# Approximate values from a learned model

At the ML-DFT (r2SCAN) level, RbHSeO4 [P212121] shows a static dielectric constant ε0 of 5.45.

According to ML-DFT (r2SCAN), Sc2Zn5SbN7 [P21] (remark: without LO-TO splitting) has a highest optical phonon frequency at Γ of 705 1/cm.

According to ML-r2SCAN with HSE06 band edges, the ErSb/N-terminated diamond(100) interface (remark: this method failed a lab check; 4f levels left out) has an n-type SBH of 3.46 eV.

According to ML-PBE0, AgBeSmO3 [P21/c] (remark: 4f levels left out) has an estimated bandgap of 4.05 eV.